Properties predicted by machine learning for real and hypothetical materials

Cs2AgIn3Te6 (C2/c), temperature: 300; ML-r2SCAN; average lattice thermal conductivity κ_L at room temperature without isotope scattering (Boltzmann transport equation, r2SCAN) 0.25 W/mK
ordered LaBi2Br0.25Cl0.75O4 (#65); ML-r²SCAN+rVV10; average lattice thermal conductivity κ_L at room temperature without isotope scattering (Boltzmann transport equation, r2SCAN) 2.6 W/mK
AgBaF4 (#140), at 300 K; ML-r2SCAN; κ_lat without phonon-isotope scattering 2.0 W/mK
Na2SnF6 (P-3m1), temperature: 300; ML-r2SCAN; average lattice thermal conductivity κ_L at room temperature without isotope scattering (Boltzmann transport equation, r2SCAN) 1.3 W/mK